Values estimated by a neural network for possibly hypothetical materials (not first-principles results):

* LiMnRuO₄ (space group Pc): ML-HSE predicted smallest direct band-gap energy Eg,dir 1.41 eV